- In$_{2}$O$_{3}$-SnO$_{2}$-ZrO$_{2}$ glass (molar ratio 60:28.8:11.2): ML-r²SCAN+rVV10 (remark: a learned potential made the glass) volumetric mass density 6.7 g/cm^3